Machine-learning estimates, not calculations

| Crystal | Symmetry | System | Method | Result |
|---|---|---|---|---|
| CuAu-I ordered InGaAs2 | P-4m2 | 1NN complex of the Si_As substitutional defect with Y at a site normally held by Ga, an ordered alloy | surrogate HSE06 | binding energy (Fermi level at the conduction band's bottom) -0.1 eV |
| 4H-SiC | P63mc | nearest-neighbor pair of a V_Si vacancy and phosphorus at a silicon site | ML-predicted HSE06 | stabilization energy of the pair in P_Si(+1) + v_Si(-3) → P_Si–v_Si(-2) 1.6 eV |
| θ-Al2O3 | C2/m | Sc-on-Al substitution as a nearest neighbour of one Sn atom in place of a host Al atom | surrogate HSE06 | binding energy in the neutral charge state 0.13 eV |
| crystalline InGaZnO4, with Ga and Zn ordered in rows | - | oxygen vacancy beside titanium replacing a zinc atom | ML-HSE06 | neutral binding energy -0.23 eV |
| hafnon, HfSiO4 | - | zirconium on the silicon site beside bromine replacing an oxygen atom | estimated HSE06 | binding energy for all-neutral constituents 0.73 eV |
| w-aluminum nitride | - | yttrium atom occupying an aluminum lattice site adjacent to a vanadium interstitial defect | surrogate HSE06 hybrid DFT | E_bind ((Y_{Al}–vanadium_{i})⁺² from Y_{Al}⁰ + vanadium_{i}⁺², energy cost of separating the pair) 0.35 eV |
| beta-Ga2O3 | C2/m | first-neighbour pair formed by Zn on the Ga sublattice and the Cd-on-Ga substitution | surrogate HSE06 | neutral binding energy 0.47 eV |
| silicon | - | complex of Se in place of one Si atom and an extra, interstitial Li atom | ML-estimated HSE06 | binding energy (positive if they attract) (Se_Si(0) + Li_i(+1) → Se_Si–Li_i(+1)) 0.49 eV |
| wurtzite GaN | - | nearest-neighbor pair of silicon at a gallium site and copper on the gallium site | ML-HSE06 | neutral-state association energy 3.13 eV |
| 2H-WSe2 | P63/mmc | Li on W's site next to P on Se's site | surrogate HSE06 | energy released by the reaction Li_W(-1) + P_Se(-1) → Li_W–P_Se(-2) 0.11 eV |
| monoclinic HfO2 | - | interstitial C atom immediately neighbouring a single F interstitial | ML-HSE06 | binding energy of the neutral pair 2.82 eV |
| cubic diamond (C) | - | interstitial Cr atom next to substitutional Si on the C site | ML-predicted HSE06 | binding energy for Si_C(0) + Cr_i(-1) → Si_C–Cr_i(-1) 0.93 eV |
| α-SnO | P4/nmm | tantalum substituting for tin paired with a lithium interstitial | estimated HSE06 | binding energy (attraction positive) for Ta_Sn(+1) + Li_i(+1) → Ta_Sn–Li_i(+2) -0.18 eV |
| MgO | Fm-3m | complex of a N_O substitution and interstitial Cl | ML-estimated HSE06 | fixed-charge binding energy (q = 0) 1.71 eV |
| α-quartz SiO2 | - | B substituting for Si paired with interstitial O | ML-predicted HSE06 | binding energy (attraction positive) for B_Si(0) + O_i(+1) → B_Si–O_i(+1) 2.11 eV |
| Hf0.5Zr0.5O2 in hafnia's polar orthorhombic form, with Hf and Zr in alternate (001) planes | - | substitutional Ag on the Hf sublattice next to Ti replacing a Hf atom | estimated HSE06 | reaction energy gain for Ag_Hf(-3) + Ti_Hf(-2) → Ag_Hf–Ti_Hf(-5) -0.71 eV |